According to ML-r2SCAN, Sc3Zn2Sn3 in #189 has an interband ε2 (1 eV) of 33.1.

At the ML-r2SCAN level, LaInPt6 in #123 shows an interband ε2 (1 eV) of 29.9.

According to ML-r2SCAN, In3Ni2Rh7 in #166 has an interband ε2 (1 eV) of 58.

According to ML-r2SCAN, Ti3Rh2Al in P4/mmm has an interband ε2 (1 eV) of 40.4.

According to ML-r2SCAN, ThIr4Al3 in #166 has an interband ε2 (1 eV) of 29.7.

At the ML-r2SCAN level, ZrSc2TiZn19In in #160 shows an interband ε2 (1 eV) of 39.0.

At the ML-r2SCAN level, La2AuSn in #11 shows an interband ε2 (1 eV) of 24.7.

According to ML-r2SCAN, Sc4MgNi3 in P4/mmm has an interband ε2 (1 eV) of 16.8.

At the ML-r2SCAN level, SrPdCu in #14 shows an interband ε2 (1 eV) of 26.2.

At the ML-r2SCAN level, Zr3RhAu2Y3 in #189 shows an interband ε2 (1 eV) of 34.1.

At the ML-r2SCAN level, Ti15Ge2SbSe5S10 in #132 shows an interband ε2 (1 eV) of 22.2.

At the ML-r2SCAN level, Th9ZrAl2In15 in #99 shows an interband ε2 (1 eV) of 49.4.